Approximate values from a learned model for possibly hypothetical materials (not calculations)

Compound; Space group; System; Theory; Remark; Result
Cu6TaVTe8; P-42m; Cu vacancy, in the growth that favours it most; ML-r²SCAN+rVV10 with HSE06 band edges; further charges may be stable; formation energy (E_F = E_g/2) 0.31 eV
BaGe2O5 (barium digermanate); Cmce; Ga_Ge, in the growth regime where the defect forms most readily; ML-r²SCAN with HSE06 band edges; further charges may be stable; formation energy (E_F = E_g/2) 0.77 eV
Zr15PoO32; P1; Po_Zr, in the growth regime where the defect forms most readily; ML-r²SCAN with HSE06 band edges; further charges may be stable; formation energy (E_F = E_g/2) 1.00 eV
Zr3TiSn4O12; P1; N_O; an ML model of the study of a defect (r²SCAN+rVV10, against HSE06's band edges, with one trapped carrier's self-interaction removed); further charges may be stable; defect formation energy at mid-gap under the most favorable growth conditions 1.54 eV
Mg2(Se2O5)(SeO3); P-1; Al_Mg, in the growth regime where the defect forms most readily; ML-r²SCAN with HSE06 band edges; further charges may be stable; formation energy (E_F = E_g/2) 1.01 eV
In2MoO4(TeO3)2; P2_1/c; S_O, in the growth regime where the defect forms most readily; ML-r²SCAN+rVV10 with HSE06 band edges; further charges may be stable; formation energy (E_F = E_g/2) 3.13 eV
Sc3TiRh4SbTe3; P-43m; interstitial H; an ML model of the study of a defect (r²SCAN+rVV10, against HSE06's band edges); further charges may be stable; defect formation energy at mid-gap under the most favorable growth conditions 1.78 eV
Li2CaGeO4; I-42m; interstitial C, in the growth that favours it most; ML-r²SCAN with HSE06 band edges; further charges may be stable; formation energy (E_F = E_g/2) 5.26 eV
BaMg2P2; P-3m1; Li_Mg, in the growth regime where the defect forms most readily; ML-r²SCAN+rVV10 with HSE06 band edges; further charges may be stable; formation energy (E_F = E_g/2) 0.52 eV
KBaBe7Sn7Sb15; P1; Sb_Sn, in the growth regime where the defect forms most readily; ML-r²SCAN+rVV10 with HSE06 band edges; further charges may be stable; formation energy (E_F = E_g/2) 0.70 eV
LuY3O6; C2; Zr_Lu, in the growth regime where the defect forms most readily; ML-r²SCAN with HSE06 band edges; further charges may be stable; formation energy (E_F = E_g/2) -1.53 eV
AgInS2; Pna21; interstitial In, in the growth that favours it most; ML-r²SCAN with HSE06 band edges; further charges may be stable; formation energy (E_F = E_g/2) 1.90 eV
rankinite (tricalcium disilicate); -; Nb_Si; an ML model of the study of a defect (r²SCAN, against HSE06's band edges); further charges may be stable; defect formation energy at mid-gap under the most favorable growth conditions 1.07 eV
TiSi26C27; F-43m; Si_i, in the growth regime where the defect forms most readily; ML-r²SCAN with HSE06 band edges; further charges may be stable; formation energy (E_F = E_g/2) 6.40 eV
Sr2ZnAs2; I4/mmm; Sr_Zn, in the growth regime where the defect forms most readily; ML-r²SCAN with HSE06 band edges; further charges may be stable; formation energy (E_F = E_g/2) 1.77 eV
RbErS2; R-3m; Rb_i, in the growth regime where the defect forms most readily; ML-r²SCAN with HSE06 band edges; further charges may be stable; formation energy (E_F = E_g/2) 1.88 eV
Na2Ca6Si4O15; P2/c; interstitial Si, in the growth that favours it most; ML-r²SCAN with HSE06 band edges; further charges may be stable; formation energy (E_F = E_g/2) 3.59 eV
SrSbO2Cl; Cmcm; Pt on O's site, in the growth that favours it most; ML-r²SCAN with HSE06 band edges; further charges may be stable; formation energy (E_F = E_g/2) 3.26 eV
Ca11Ga14O32; C2; Ga_i, in the growth regime where the defect forms most readily; ML-r²SCAN with HSE06 band edges; further charges may be stable; formation energy (E_F = E_g/2) -0.09 eV
Sn7Si25; P1; Al on Sn's site, in the growth that favours it most; ML-r²SCAN with HSE06 band edges; further charges may be stable; formation energy (E_F = E_g/2) 0.26 eV
InGaSb2; P-4m2; Sn_In; an ML model of the study of a defect (r²SCAN+rVV10, against HSE06's band edges); further charges may be stable; defect formation energy at mid-gap under the most favorable growth conditions 0.10 eV
MgZn3S4; P-43m; Cr_Zn, in the growth regime where the defect forms most readily; ML-r²SCAN with HSE06 band edges; further charges may be stable; formation energy (E_F = E_g/2) 0.89 eV
SrCaTiGeO6; R3; O_i, in the growth regime where the defect forms most readily; ML-r²SCAN with HSE06 band edges; further charges may be stable; formation energy (E_F = E_g/2) 3.17 eV
Be2Si2Sb3P; P-1; V_P, in the growth regime where the defect forms most readily; ML-r²SCAN with HSE06 band edges; further charges may be stable; formation energy (E_F = E_g/2) 2.33 eV